Machine-learning estimates, not calculations

compound	system	method	result
β-SiC	complex of a substitutional Ga impurity at the C site and a substitutional N impurity at the C site	ML-HSE06	pair binding energy (E_F = E_v + E_g/2, energy released on pairing) 0.71 eV
monoclinic HfO2	complex of Hf on the O site and a substitutional Se impurity at the O site	estimated HSE06	pair binding energy (Fermi level at the host's own trapped hole's level, energy released on pairing) -4.74 eV
GaN	complex of a substitutional Mg impurity at the Ga site and a substitutional Mo impurity at the Ga site	estimated HSE06	pair binding energy (Mg_Ga′ + Mo_Ga^{×} → (Mg_Ga-Mo_Ga)′, energy released on pairing) 0.09 eV
Si	complex of substitutional N and the vanadium interstitial	estimated HSE06	pair binding energy (N_Si^{×} + vanadium_i^{•} → (N_Si-vanadium_i)^{•}, energy released on pairing) 1.89 eV